ML-DFT-r2SCAN gives CdCsLaTe3 (Cmcm) an electronic dielectric permittivity εel (r2SCAN meta-GGA) of 5.82. ML-DFT-r2SCAN gives CdIn4Sn4Si5As6 (Cc) an electronic dielectric permittivity εel (r2SCAN meta-GGA) of 15.5. ML-r2SCAN+U and HSE06 gives AlFeO5Ti (C2/m) an ε∞ of 4.47. ML-r2SCAN+U and HSE06 predicts that CrF8MgZr (C2/c) has an ε∞ of 2.05. ML-DFT-HSE06 gives Nd6Zr3Ge3S20 (P-1) an ε∞ of 6.90. ML-DFT-r2SCAN predicts that GeSb2Zn (I-42d) has an electronic dielectric permittivity εel (r2SCAN meta-GGA) of 18.2. ML-DFT-HSE06 predicts that NaS2Tb (R-3m) has an ε∞ of 4.70. ML-DFT-HSE06 gives MnY2O4 (Fd-3m) an ε∞ of 3.63. ML-DFT-r2SCAN gives CaCd2O3 (R-3m) an ε∞ of 4.67. ML-DFT-r2SCAN gives Hf4O11Sc2 (P-1) an electronic dielectric permittivity εel (r2SCAN meta-GGA) of 4.58. ML-r2SCAN+U and HSE06 predicts that Cs2Li3O4V (Ibam) has an ε∞ of 3.28. ML-DFT-r2SCAN predicts that Ag10Na2Nb2O20W3 (Pmmm) has an ε∞ of 5.08. ML-DFT-HSE06 gives S2Te7Tl6 (P213) an ε∞ of 12.7. ML-DFT-r2SCAN predicts that Ca3CdTe4 (P-43m) has an ε∞ of 4.50. ML-r2SCAN+U and HSE06 predicts that F6GeMn (R-3) has an ε∞ of 2.11. ML-DFT-r2SCAN gives CdS4Sc2 (Pnma) an ε∞ of 6.82. ML-DFT-HSE06 predicts that CuGaTe4Zn2 (I-4) has an ε∞ of 8.5. ML-DFT-HSE06 gives F12Ga3Na4Rb2 (P21/c) an ε∞ of 2.11. ML-DFT-r2SCAN gives CaLuO4Y (P21) an ε∞ of 3.83. ML-r2SCAN+U+rVV10 and HSE06 predicts that K2MoCl6 (C2/m) has an ε∞ of 3.20. ML-DFT-HSE06 gives LiMnFeO4 (C2/m) an ε∞ of 5.11. ML-r2SCAN and HSE06 gives GaHg4La3O8 (I-4m2) an ε∞ of 5.06. ML-DFT-HSE06 predicts that Al2N4Sr3 (Pnna) has an ε∞ of 4.90. ML-DFT-r2SCAN gives Li3NpS8Sc2 (P21/m) an electronic dielectric permittivity εel (r2SCAN meta-GGA) of 8.2.